Approximate values from a learned model for materials that may not exist:

crystal, space group, case, functional, remark, result
amorphous Si18Sc17.6Ta3.5O40.9N20.1, -, -, ML-r2SCAN, a learned potential made the glass, E_form -2.6 eV atom⁻¹
amorphous Hf35.7Mg4O30.2N30.2, -, -, ML-r²SCAN with HSE06's shift, a learned potential made the glass; this method failed a lab check, estimated E_Tauc 3.2 eV
trigonal SrCuTeO6, "P312, No. 149", -, ML-r2SCAN, -, average electron effective mass 6 m0
P-1 CaGe2O5(10-1) on P42/mnm MnF2(100), -, -, ML-r²SCAN+rVV10 with HSE06 band edges, -, barrier height for holes going from CaGe2O5 to MnF2 -1.1 eV
tetragonal ordered Hg0.5Zn0.5S, "I-42d, No. 122", -, ML-r²SCAN and r²SCAN+rVV10, -, static dielectric constant κ 14
tetragonal YRh2Bi, "I4/mmm, No. 139", (100) slab, ML-r2SCAN, -, WF 3.6 eV
Ti5Te4, I4/m, "Te and Ti on each other's sites, charge: 0", ML-r2SCAN, -, energy cost of swapping two nearby atoms 4.3 eV
monoclinic K3UTe4, "P2/c, No. 13", -, ML-r²SCAN+rVV10, -, average electron effective mass 7 m0
monoclinic SrGa2P2, "P2/m, No. 10", lithium interstitial (Li_i), ML-r²SCAN with HSE06 band edges, further charges may be stable, (1+/0) CTL above the VBM 1.1 eV
Mg3NF3 (100) (Pm-3m) on BN (0001) (P63/mmc), -, -, ML-r²SCAN+rVV10 with HSE06 band edges, -, barrier height for holes going from Mg3NF3 to BN 1.0 eV
In (001) (I4/mmm) on top of InP (110) (F-43m), -, -, ML-r²SCAN+rVV10, this method failed a lab check, W_sep 0.8 J/m^2
trigonal Bi4FrSe7, "P-3m1, No. 164", (01-11) slab, ML-RPBE, -, ΔE_OH* (RPBE) 0.5 eV
"WS2 (0001) (P63/mmc) on top of Al2O3 (01-12) (R-3c), coincidence cell 2", -, -, ML-r²SCAN+rVV10, this method failed a lab check, W_sep 0.4 J/m^2
orthorhombic BaIr2Al3, "Pmn21, No. 31", -, ML-r2SCAN, -, estimated electronic band gap 0.0 eV
trigonal Ta6TiMn6Fe6CoSi6, "P3m1, No. 156", -, ML-r2SCAN, without LO-TO splitting, highest phonon wavenumber at q = 0 (without LO–TO splitting) 407 cm-1
amorphous Hf79Si18Al3 oxide, -, -, ML-r²SCAN+rVV10, a learned potential made the glass, E_form -3.6 eV atom⁻¹
ZnTe (110) (F-43m) on CaGeN2 (001) (I-42d), -, -, ML-r²SCAN+rVV10 with HSE06 band edges, -, barrier height for holes going from ZnTe to CaGeN2 0.9 eV
amorphous B-Nb-O (cation ratio B:Nb = 67:33), -, -, ML-r²SCAN+rVV10, a learned potential made the glass, Young's modulus (Y) 46 GPa
monoclinic RbCa(NH2)3, "P21/c, No. 14", "(010) slab, from the bulk band edges", ML-r2SCAN, -, VBM depth below vacuum 3.7 eV
ML ZrS2 in contact with Mo (111), -, -, ML-r²SCAN+rVV10, -, unrelaxed W_sep 2.6 J/m^2
orthorhombic Ca2RhCuN2, "Pmmm, No. 47", -, ML-HSE06, -, estimated electronic band gap 0.0 eV
monoclinic Bi2(SeO3)2(SeO4), "C2/c, No. 15", (22-1) slab, ML-r2SCAN, -, VBM depth below vacuum 6.8 eV
monolayer ZrS2 on Ni(100), -, -, ML-r²SCAN+rVV10, -, unrelaxed W_sep 2.1 J/m^2
amorphous Al-Na-P-O (cation ratio Al:Na:P = 62:32:6), -, -, ML-r²SCAN+rVV10, a learned potential made the glass, density (d) 2.7 g cm⁻³
InNb deposited on amorphous HfO2, -, -, ML-r2SCAN, a learned potential made the glass, rigid work of separation 0.6 J/m^2
monolayer MoSSe (S side down) on TiN(100), -, -, ML-r²SCAN+rVV10 with HSE06 band edges, this method failed a lab check, barrier height ΦBn 0.1 eV
Fr2NaInF6, Fm-3m, -, ML-r2SCAN, without LO-TO splitting, highest phonon wavenumber at q = 0 (without LO–TO splitting) 461 cm-1
tetragonal V4Mn3Rh, "P4/mmm, No. 123", -, ML-r2SCAN, -, Drude plasma frequency 3.9 eV
RbZn4As3, P4/mmm, -, ML-HSE06, -, estimated electronic band gap 0.7 eV
rhombohedral potassium hexachlorotantalate(V), "R-3, No. 148", (11-20) slab, an ML model of the study of adsorption in HSE06 (starting from r²SCAN's structures), -, S adsorption energy (HSE06) 1.4 eV
orthorhombic Ba2La4Sb3Pd6, "Pmm2, No. 25", -, ML-r2SCAN, -, E_f -1.1 eV atom⁻¹
amorphous Mg-Zr-Bi-O (cation ratio Mg:Zr:Bi = 39:38:23), -, -, ML-r²SCAN+rVV10, a learned potential made the glass, E_form -2.9 eV atom⁻¹